These calculated values have been blurred a little, so none is exact

approximate HSE06 predicts that substitutional Al on the Ge site next to Si occupying one Ge site in quartz-type GeO2 has a transition level above valence band (+1/0) of 0.37 eV.

approximate HSE06 predicts that Cu substituting for Ga paired with Si in place of one Ga atom in zinc-blende GaAs has a binding energy of the pair in charge state 0 of 0.91 eV.

approximate HSE06 predicts that Ca in place of one Y atom next to substitutional Ge on the Y sublattice in bixbyite Y2O3 (remark: some electrons of Ca_Y–Ge_Y(-3) may be the host's own; some electrons of Ca_Y–Ge_Y(-4) may be the host's own) has a ε(-3/-4) referenced to the valence band edge of 5.55 eV.

approximate HSE06 gives the 1NN complex of Ga occupying one Cd site with Na on the Cd sublattice in zinc-blende CdTe (F-43m) a binding energy (positive if they attract) (between neutral defects) of 2.16 eV.

approximate HSE06 gives Ti on Hf's site next to a vacancy of O in monoclinic HfO2 (P21/c) a charge transition level (+2/+1) below the conduction band minimum of 2.61 eV.

approximate HSE06 gives interstitial Sn in charge state +2 in InGaZnO4 (P2/m) (ordered crystalline) (remark: r2SCAN's barrier changed by -0.48 eV from the smaller supercell to the larger, so it may not be converged in the cell's size; In r2SCAN a form with the displaced host atom further from the guest, or the host further rearranged, lies up to 0.3 eV below the lowest compact form) a diffusion barrier (along [0 1 0]) of 1.49 eV.

approximate r2SCAN gives migration of interstitial Cr in InP (F-43m) (zinc-blende, charge +1, unpaired electrons: 5) a long-range migration barrier (in all three dimensions) of 0.53 eV.

approximate HSE06 predicts that a titanium atom occupying a molybdenum site next to a vacancy on the molybdenum site in molybdenite (MoS2) (P63/mmc) has a binding energy of the -2 complex of 1.12 eV.